# Learned estimates of DFT results for known or invented materials (not first-principles results)

We ran ML-r²SCAN+rVV10 on a-Ge29Se71 (remark: a learned potential made the glass) and found that its energy of formation ΔEf is -0.17 eV/atom. We ran ML-r2SCAN on Fe44Ni44Zr12 amorphous alloy (remark: a learned potential made the glass) and found that its energy of formation ΔEf is -0.04 eV/atom. We ran ML-r²SCAN+rVV10 on amorphous N23Si74O3 at 2.878 g/cm³ (remark: a learned potential made the glass) and found that its energy of formation ΔEf is -0.28 eV/atom. We ran ML-r²SCAN+rVV10 on Ti84Sn12Sb4 amorphous alloy (remark: a learned potential made the glass) and found that its energy of formation ΔEf is -0.10 eV/atom. When amorphous 51.2SiO2·19Ta2O5·29.8HfO2 is calculated with ML-r²SCAN+rVV10 (remark: a learned potential made the glass), the energy of formation ΔEf is -3.13 eV/atom. When a-Ge16Sb26Te41S17 is calculated with ML-r²SCAN+rVV10 (remark: a learned potential made the glass), the energy of formation ΔEf is -0.04 eV/atom. We ran ML-r²SCAN+rVV10 on amorphous Si44Cu32Hf24 oxide (remark: a learned potential made the glass) and found that its energy of formation ΔEf is -2.78 eV/atom. We ran ML-r²SCAN+rVV10 on a-Co21As79 (remark: a learned potential made the glass) and found that its energy of formation ΔEf is -0.12 eV/atom.